Estimated by a model fitted to DFT

Q: What does ML-estimated HSE06 give for Se on O's site next to interstitial N in monoclinic HfO2 [P21/c] (remark: shallow levels aren't counted)?
A: The transition level above valence band (+2/+1) is 1.82 eV.

Task: estimate the surrogate HSE06 result for a defect pair of a Sb substitutional on C and an interstitial vanadium atom in 4H-carborundum [P6_3mc].
Answer: pairing energy (energy cost of separating the pair) for neutral defects 1.12 eV